ZrTa3Re4 (space group Im-3m) / ML-r2SCAN meta-GGA / estimated band-gap energy 0.00 eV
TmSr2Cu (space group Pnma) / ML-r2SCAN meta-GGA (remark: 4f levels left out) / estimated band-gap energy 0.00 eV